Estimated by a model fitted to DFT

## P63mc KSnAs(10-10) on F-43m InAs(110)
ML-predicted r2SCAN+rVV10 results
ideal work of separation (W_sep): 0.66 J m⁻²

## V3B2(110) (P4/mbm) on top of Au(100) (Fm-3m)
ML-predicted r2SCAN+rVV10 results
ideal work of separation (W_sep): 4.36 J m⁻²

## CoSi(100) (P213) on top of CuScS2(11-20) (P3m1)
ML-predicted r2SCAN+rVV10 results
remark: this method failed a lab check: work of separation
ideal work of separation (W_sep): 1.78 J m⁻²

## C2/m NbAs2(20-1) on I4/mcm BaTe2(112)
ML-predicted r2SCAN+rVV10 results
remark: this method failed a lab check: work of separation
ideal work of separation (W_sep): 1.04 J m⁻²

## Fm-3m TaC(100) on Fm-3m LiF(100)
ML-predicted r2SCAN+rVV10 results
remark: this method failed a lab check: work of separation
ideal work of separation (W_sep): 0.38 J m⁻²

## Fm-3m Na2O(110) on P42/mnm ZnF2(100)
ML-predicted r2SCAN+rVV10 results
ideal work of separation (W_sep): 0.99 J m⁻²

## Nb4N5(001) (I4/m) on top of Co(100) (Fm-3m)
ML-predicted r2SCAN+rVV10 results
ideal work of separation (W_sep): 2.69 J m⁻²

## Pm-3m TmAu(110) on I4/mmm Pr2O2Te(101)
ML-predicted r2SCAN+rVV10 results
remark: this method failed a lab check: work of separation
ideal work of separation (W_sep): 1.1 J m⁻²

## Ca(001) on SrVO3(110) (cubic perovskite structure)
ML-predicted r2SCAN+rVV10 results
remark: this method has passed no lab check, and failed one on pairs that react
separation work: 1.78 J m⁻²

## NbIr3(100) (Pm-3m) on top of PdHg(101) (P4/mmm)
ML-predicted r2SCAN+rVV10 results
ideal work of separation (W_sep): 3.46 J m⁻²

## NbP(101) (I41md) on top of Pd3P2S8(0001) (P-3m1)
ML-predicted r2SCAN+rVV10 results
remark: this method failed a lab check: work of separation
ideal work of separation (W_sep): 1.75 J m⁻²

## Re-ended ReB2(0001)–Na(110) interface
ML-predicted r2SCAN+rVV10 results
remark: this method has passed no lab check, and failed one on pairs that react
separation work: 1.47 J m⁻²

## FeSi(110) (P213) on top of LiO(11-20) (P63/mmc)
ML-predicted r2SCAN+rVV10 results
ideal work of separation (W_sep): 3.25 J m⁻²

## ScAl3(110) (Pm-3m) on top of FeB(001) (Pnma)
ML-predicted r2SCAN+rVV10 results
ideal work of separation (W_sep): 3.04 J m⁻²

## P6422 TaSi2(10-10) on Cmcm Nb2B3(010)
ML-predicted r2SCAN+rVV10 results
ideal work of separation (W_sep): 3.97 J m⁻²

## YP(100) (Fm-3m) on top of YPt3(110) (Pm-3m)
ML-predicted r2SCAN+rVV10 results
ideal work of separation (W_sep): 3.16 J m⁻²

## P-62m Pd2Si(10-10) on P2/c ScNbO4(11-1)
ML-predicted r2SCAN+rVV10 results
remark: this method failed a lab check: work of separation
ideal work of separation (W_sep): 1.39 J m⁻²

## Ti2AlN(10-10) (P63/mmc) on top of Hf2S(10-10) (P63/mmc)
ML-predicted r2SCAN+rVV10 results
ideal work of separation (W_sep): 1.48 J m⁻²

## Immm Ti3B4(001) on Pnma Co2Si(100)
ML-predicted r2SCAN+rVV10 results
ideal work of separation (W_sep): 5.58 J m⁻²

## CrBr3(0001) (R-3) on top of AlSb(110) (F-43m)
ML-predicted r2SCAN+rVV10 results
ideal work of separation (W_sep): 0.22 J m⁻²

## W5Si3(110) (I4/mcm) on top of Cu2ZnSiS4(010) (Pmn21)
ML-predicted r2SCAN+rVV10 results
remark: this method failed a lab check: work of separation
ideal work of separation (W_sep): 1.49 J m⁻²

## ZrGe2(010) (Cmcm) on top of V2AlC(10-10) (P63/mmc)
ML-predicted r2SCAN+rVV10 results
ideal work of separation (W_sep): 2.06 J m⁻²

## SrVO3(110)–Ti(0001) interface
ML-predicted r2SCAN+rVV10 results
remark: this method has passed no lab check, and failed one on pairs that react
separation work: 3.45 J m⁻²

## Ta4AlC3(0001) (P63/mmc) on top of FeB(110) (Pnma)
ML-predicted r2SCAN+rVV10 results
ideal work of separation (W_sep): 4.16 J m⁻²